Surrogate-model predictions

I41/amd ThCl4(101) on Fm-3m LiF(100) by estimated r2SCAN+rVV10 => W_sep 0.22 J/m²
Nb(110)/SnO2(101) stack by estimated r2SCAN+rVV10 (remark: this method failed a lab check: a work of adhesion's change between two substrates) => W_sep 4.03 J/m²
BaZrO3(110)/TiPtGe(110) by estimated r2SCAN+rVV10 => W_sep 2.48 J/m²
Cu(100)/TbZn(100) by estimated r2SCAN+rVV10 => W_sep 3.34 J/m²
Zr5Te6(10-10)/hexagonal MoTe2(0001) by estimated r2SCAN+rVV10 (remark: this method failed a lab check: work of separation) => W_sep 0.24 J/m²
CaF2(110)/BiI3(01-12) by estimated r2SCAN+rVV10 => W_sep 0.31 J/m²
I4/mmm In(001) on P6/mmm VB2(10-12) by estimated r2SCAN+rVV10 => W_sep 2.47 J/m²
Sr(111) on B-ended TaB2(0001) (aluminium diboride structure) by estimated r2SCAN+rVV10 (remark: this method has passed no lab check, and failed one on pairs that react) => W_sep 2.64 J/m²
YPt3(100)/RbHoO2(10-11) by estimated r2SCAN+rVV10 (remark: this method failed a lab check: work of separation) => W_sep 0.77 J/m²
hexagonal Co(0001)/Pm(0001) by estimated r2SCAN+rVV10 => W_sep 3.5 J/m²
P-4m2 Si3Ge(110) [diamond structure (100)] on I4/mmm Ba2HfS4(001) by estimated r2SCAN+rVV10 => W_sep 0.84 J/m²
YPt3(111)/Ta2Si(112) by estimated r2SCAN+rVV10 => W_sep 4.14 J/m²